Estimates for ideal, clean interfaces

When I4/mmm KAgO(101) on Fm-3m KCl(110) is calculated with ML-predicted r2SCAN+rVV10, the work of interfacial separation is 0.3 J m⁻². When MoO₂(100) (P4₂/mnm) grown on IrGe(001) (Pnma) is calculated with ML-predicted r2SCAN+rVV10, the work of interfacial separation is 1.1 J m⁻². We ran ML-predicted r2SCAN+rVV10 on NdMg₂(100) (Fd-3m) grown on TiN(100) (Fm-3m) and found that its work of interfacial separation is 1.7 J m⁻². When Pm-3m SrHg(100) on P63/mmc WSe2(0001) is calculated with ML-predicted r2SCAN+rVV10 (remark: this method failed a lab check: work of separation), the work of interfacial separation is 1.1 J m⁻².